Properties predicted by machine learning for real and hypothetical materials

We ran ML-DFT (r2SCAN) on the Sc₃RuC₄/GaP(001) contact and found that its interfacial energy σ is -0.34 J/m^2.
When the ZrOs₂/GaN(101̄0) contact is calculated with ML-DFT (r2SCAN), the interfacial energy σ is 1.08 J/m^2.
We ran ML-DFT (r2SCAN) on the Hf₅Sn₃/CdS(0001̄) contact and found that its interfacial energy σ is -0.67 J/m^2.
We ran ML-DFT (r2SCAN) on the YNi/AlAs(110) contact and found that its interfacial energy σ is -0.79 J/m^2.
When the Hf₃Si₂/CdTe(001) contact is calculated with ML-DFT (r2SCAN), the interfacial energy σ is 0.59 J/m^2.
We ran ML-DFT (r2SCAN) on the Mo/AlGaAs₂(001) contact and found that its interfacial energy σ is 1.46 J/m^2.
We ran ML-DFT (r2SCAN) on the InP₃/ZnO(0001̄) contact and found that its interfacial energy σ is 0.59 J/m^2.
We ran ML-DFT (r2SCAN) on HfRh on BeTe(001) and found that its interfacial energy σ is 0.56 J/m^2.
When the Mo₃Ge/4H-SiC(0001) contact is calculated with ML-DFT (r2SCAN), the interfacial energy σ is 2.08 J/m^2.
When W2B on 3C-SiC(110) is calculated with ML-DFT (r2SCAN), the interfacial energy σ is 2.91 J/m^2.
When the MgGa₂/SiGe(110) contact is calculated with ML-DFT (r2SCAN), the interfacial energy σ is 0.69 J/m^2.
When the NbSn₂/InP(001) contact is calculated with ML-DFT (r2SCAN), the interfacial energy σ is 0.75 J/m^2.
When the Zr₅Pb₃/InAs(110) contact is calculated with ML-DFT (r2SCAN), the interfacial energy σ is -0.52 J/m^2.
We ran ML-DFT (r2SCAN) on the ZrOs₂/O-terminated diamond(111) contact and found that its interfacial energy σ is -3.88 J/m^2.
When Nb on AlAs(110) is calculated with ML-DFT (r2SCAN), the interfacial energy σ is 0.60 J/m^2.
We ran ML-DFT (r2SCAN) on TaPt3 on AlSb(110) and found that its interfacial energy σ is 0.18 J/m^2.
When the OsB₂/CdTe(001) contact is calculated with ML-DFT (r2SCAN), the interfacial energy σ is 1.77 J/m^2.
When the Dy/BAs(110) contact is calculated with ML-DFT (r2SCAN), the interfacial energy σ is -2.61 J/m^2.
When the Zr₃Au/AlAs(110) contact is calculated with ML-DFT (r2SCAN), the interfacial energy σ is 0.16 J/m^2.
We ran ML-DFT (r2SCAN) on the Hf₄CuSi₄/Si(001) contact, with segregated Ca and found that its interfacial energy σ is 0.96 J/m^2.
When the Zr₂Si/ZnO(0001) contact is calculated with ML-DFT (r2SCAN), the interfacial energy σ is -4.33 J/m^2.
When the NbN/InAlP₂(110) contact is calculated with ML-DFT (r2SCAN), the interfacial energy σ is 0.55 J/m^2.
When the ScGa/3C-SiC(001) contact is calculated with ML-DFT (r2SCAN), the interfacial energy σ is 1.55 J/m^2.
We ran ML-DFT (r2SCAN) on the HfZn₂/GaAs(001) contact and found that its interfacial energy σ is 0.33 J/m^2.
We ran ML-DFT (r2SCAN) on the ScRh/AlGaN₂(0001) contact and found that its interfacial energy σ is 1.17 J/m^2.
When the Ag₃Sn/4H-SiC(0001) contact is calculated with ML-DFT (r2SCAN), the interfacial energy σ is 1.80 J/m^2.
When the LaPt₅/Si(111) contact, with segregated Bi is calculated with ML-DFT (r2SCAN), the interfacial energy σ is -0.41 J/m^2.
When the YSe/AlGaN₂(0001) contact is calculated with ML-DFT (r2SCAN), the interfacial energy σ is 0.46 J/m^2.
When the TiNi₃/In₂AsP(110) contact is calculated with ML-DFT (r2SCAN), the interfacial energy σ is 0.97 J/m^2.
We ran ML-DFT (r2SCAN) on the Mo₅Si₃/InAlP₂(110) contact and found that its interfacial energy σ is 1.52 J/m^2.
We ran ML-DFT (r2SCAN) on the Gd/InGaAs₂(110) contact and found that its interfacial energy σ is -3.56 J/m^2.
We ran ML-DFT (r2SCAN) on the Cu₃Se₂/Si(001) contact, with segregated Ga and found that its interfacial energy σ is 0.39 J/m^2.